Estimated by a model fitted to DFT

{"formula": "film of Ba3SnO (100) (Pm-3m) on Pd7Se4 (010) (P21212)", "xc": "estimated r²SCAN+rVV10", "interfacial work of separation [J m-2]": 2.2}
{"formula": "film of HfMo2 (100) (Fd-3m) on Tb (0001) (P63/mmc)", "xc": "estimated r²SCAN+rVV10", "interfacial work of separation [J m-2]": 3.8}
{"formula": "film of TiCoSb (110) (F-43m) on RbLuS2 (10-14) (R-3m)", "xc": "estimated r²SCAN+rVV10", "interfacial work of separation [J m-2]": 0.8}
{"formula": "Pb (001)/LaAlO3 (10−14) interface", "xc": "estimated r²SCAN+rVV10", "remark": "this method failed a lab check: a work of adhesion's change between two substrates", "interfacial work of separation [J m-2]": 0.5}
{"formula": "Ba (110)/BaWO4 (001) interface", "xc": "estimated r²SCAN+rVV10", "remark": "this method failed a lab check: a work of adhesion's change between two substrates", "interfacial work of separation [J m-2]": 0.6}
{"formula": "film of Zr5Te6 (11-20) (P-3m1) on TaSe3 (001) (P21/m)", "xc": "estimated r²SCAN+rVV10", "interfacial work of separation [J m-2]": 1.1}
{"formula": "film of HoTl (111) (Pm-3m) on Hf2Ge (112) (I4/mcm)", "xc": "estimated r²SCAN+rVV10", "interfacial work of separation [J m-2]": 3}
{"formula": "film of NbAs2 (10-1) (C2/m) on CuI (10-10) (P63mc)", "xc": "estimated r²SCAN+rVV10", "remark": "this method failed a lab check: work of separation", "interfacial work of separation [J m-2]": 0.6}
{"formula": "Fm-3m NaCl(110) on P4mm BaTiO3(110)", "xc": "estimated r²SCAN+rVV10", "interfacial work of separation [J m-2]": 0.9}
{"formula": "film of MgPd (100) (Pm-3m) on ZrSiO4 (110) (I41/amd)", "xc": "estimated r²SCAN+rVV10", "remark": "this method failed a lab check: work of separation", "interfacial work of separation [J m-2]": 1.4}
{"formula": "Pnma Pt2Ge3(201) on Pn-3m SiC2N4(100)", "xc": "estimated r²SCAN+rVV10", "remark": "this method failed a lab check: work of separation", "interfacial work of separation [J m-2]": 0.8}
{"formula": "F-43m AlP(111)A on R-3m NaHoS2(0001)", "xc": "estimated r²SCAN+rVV10", "interfacial work of separation [J m-2]": 0.8}